Approximate values from a learned model (not simulated directly).

1. V2NiRh3 in P-42m, No. 111: ML-r²SCAN modulus of elasticity in tension 277 GPa